Estimates, from a fitted model

# ML-estimated shear modulus [GPa]; ML-estimated volume per atom V₀ [Å³]; ML-estimated bulk modulus [gigapascals]; ML-estimated enthalpy of formation from the elements [eV atom⁻¹]
MnGeC5Cl3O5 | 6.9, 20.4, 12.4, -0.90
CrBNi (Fm-3m) | 138, 9.19, 241, -0.30
P2Cr3O12 | 38.4, 11.96, 44.6, -2.08
Mg2.99Mn0.01Cl1.4925Bi0.4975Te0.01 | 17.8, 23.7, 38.6, -1.02
Nb2B3 | 214, 10.09, 277, -0.80
Ta5Sn | 70, 18.34, 192, -0.10
Dy2CaGa2O7 | 61, 12.95, 146, -3.16
Sm2Zr2S7 (Fd-3m) | 39.8, 22.1, 82, -2.08
Y2BaLa2O7 | 60, 16.13, 116, -3.70
Nb5SnP2 | 93, 16.72, 188, -0.73
Zn0.05Mg0.95MoF6 | 27.2, 13.47, 25.2, -3.09
Rb2NaGaAs2 | 13.6, 29.5, 24.6, -0.60
Fe2O7SrY2 | 73, 12.33, 159, -2.92
Sm2Hf2Te7 | 24.0, 30.3, 41.9, -1.26
silicon tetraboride | 134, 9.71, 169, -0.05
hafnium monofluoride | 48.2, 15.24, 101, -2.21
Ti3RhC2 | 106, 11.99, 207, -0.87
Na0.04Li0.96F | 45.6, 8.48, 66, -3.19
Mg2Ge0.79Sn0.2Sb0.0092Si0.0008 | 42.8, 22.5, 51, -0.35
BaIn2GeS6 | 19.1, 24.9, 38.2, -1.08
NaV4AuO12 | 24.7, 13.69, 52, -2.04
Mn0.98Ni0.01Ca0.01Ti0.92Pb0.08O3 | 78, 10.85, 177, -2.75
ZnTiPd2Sb2 | 38.4, 19.41, 100, -0.60
C4Er4Zr | 79, 16.40, 126, -0.73
CuFeRhO4 | 49.8, 10.64, 153, -1.21
SmBi2ClS4 | 26.1, 24.2, 51, -1.12
FI | 7.2, 25.2, 11.7, -0.87
Zr2CGa | 92, 16.67, 140, -0.86
Dy2BaAl2O7 | 96, 12.15, 162, -3.66
Sc5S24 | 12.1, 22.5, 19.7, -0.96
SrIn2O (Cmcm) | 26.9, 22.4, 52, -1.34
Ba2ScCu3O7 | 61, 13.00, 112, -2.13